Neural-network predictions for possibly hypothetical materials:

Ge₂Sb₂Te₅(0001) covered by BeO(0001)A was studied in ML-r2SCAN+rVV10 (remark: this method failed a lab check), where its work of separation (WoS) equals 0.39 J m-2.
monolayer PbI₂ in contact with CoSi₂(110) was studied in ML-r2SCAN+rVV10, where its unrelaxed work of separation W_sep equals 0.24 J m-2.
The (11-20) surface of CsSr2Ga2F11 (R3m) (from the bulk band edges) was studied in ML-r2SCAN+U, where its valence band maximum below the vacuum level equals 9.26 eV.
Within ML-DFT-r2SCAN, Th₅Fe₄Sb₄As₂Au (I-4m2, tetragonal) is found to have a bulk modulus B_0 of 97 GPa.
Within ML-DFT-r2SCAN, CeVSe₃ (Cmcm, orthorhombic) is found to have a shear modulus of 39.0 GPa.
Mn(SO₄)₂ (C2/m, monoclinic) was studied in ML-r2SCAN+U+rVV10 and HSE06, where its electronic contribution to the dielectric constant equals 3.46.
Within ML-r2SCAN+rVV10, amorphous Zn45Si32Bi23 oxide (remark: a learned potential made the glass) is found to have an elastic modulus of 68 GPa.
a-SiC₀.₄₉₃ (mass density 2.608 g cm⁻³) was studied in ML-r2SCAN+rVV10 (remark: a learned potential made the glass), where its formation energy E_f equals 0.23 eV per atom.
Within ML-DFT-r2SCAN, BaScAg₂ (Cmcm, orthorhombic) is found to have a shear modulus of 13.5 GPa.
hardystonite (Ca₂ZnSi₂O₇) (at a temperature of 300 K) was studied in ML-DFT-r2SCAN, where its κ_L (isotopically pure) equals 1.62 W m-1 K-1.
ZrRu on Ga2AsSb(001) was studied in ML-r2SCAN with HSE06 band edges (remark: this method failed a lab check), where its n-SBH equals 0.01 eV.
Within ML-DFT-r2SCAN, amorphous zirconium-hydrogen (59 at.% Zr and 41 at.% H, mass density 2.218 g cm⁻³) (remark: a learned potential made the glass) is found to have a static relative permittivity ε_r of 16.5.